# Neural-network predictions for real and hypothetical materials (not simulated directly)

ML-r²SCAN run on Pt6RuZn (P-6m2) finished: shear elastic modulus = 64 GPa
ML-HSE06+SOC run on Hg0.625Cd0.375Te/Hg0.5Mg0.5Te on CdTe(001) (remark: this method failed a lab check) finished: VBO (Hg0.625Cd0.375Te − Hg0.5Mg0.5Te) = 0.36 eV
ML-r²SCAN run on Ca3Ti3Al6GeO20 (C2/c) finished: low-frequency dielectric constant = 20.1
ML-r²SCAN run on RuPtGaAl (F-43m) finished: predicted energy band gap = 0.00 eV
ML-r²SCAN run on amorphous Ni72Bi28 oxide (remark: a learned potential made the glass) finished: total dielectric constant (electronic + ionic) = 17.6
ML-r²SCAN run on NaAg2Cl4 (C2/m) finished: predicted energy band gap = 0.00 eV
ML-r2SCAN+rVV10 with HSE06 band edges run on rhombohedral Bi2Te3(0001)/cubic SrTiO3(100) stack finished: VBO (Bi2Te3 − SrTiO3) = 1.34 eV
ML-r²SCAN run on AlTi2O5 (Cmc21), neutral missing oxygen atom (v_O), O-rich chemical potentials finished: defect formation enthalpy ΔHf = 6.03 eV